Estimates, from a fitted model

ML-estimated Debye temperature Θ_D [K]
ScNi2O2C = 450
Au0.67Fe0.33 = 210
AsO3 = 420
AlLaPt (F-43m) = 210
TaBPt (Ima2) = 360
Pb4Co = 130
Ba0.95Sr0.05Cu2Te2 = 190
Ni0.98Co0.02 = 470
Sr2Mn0.94B0.06Ca2As2O2 = 280
Zn3Cr2(SiO4)3 = 630
ZrBGe3 = 430
YbRuSi3 = 340
Co1.25Si0.84Ge0.16 = 520
VSnPd2 = 210
TmSi2Ge2 (I4/mmm) = 330
Pr2Zn3Si6 = 380